| Crystal | Space group | Theory | C12 [GPa] |
|---|---|---|---|
| Ba3Y3NaS8 | R-3m | ML-r²SCAN | 29 |
| YBS3O12 | C2/c | ML-r²SCAN | 27 |
| EuCoSi3 | I4mm | ML-r²SCAN | 64 |
| C20H8F12N2O8Bi2 | P-1 | ML-r2SCAN+rVV10 | 12 |
| Y3Ga | P63/mmc | ML-r²SCAN | 36 |
| Ca2Ti2O3 | Pm | ML-r²SCAN | 60 |
| Sc3ZnTl2 | P4/mmm | ML-r²SCAN | 60 |
| Ti2Pd9Se | P4/mmm | ML-r²SCAN | 147 |
| La4GaN3 | P63/mmc | ML-r²SCAN | 60 |
| Sc3Au4Ge2 | P-62m | ML-r²SCAN | 88 |
| Au3PtZn3 | Imm2 | ML-r²SCAN | 123 |
| Cd6As3O | Cmc21 | ML-r2SCAN+rVV10 | 50 |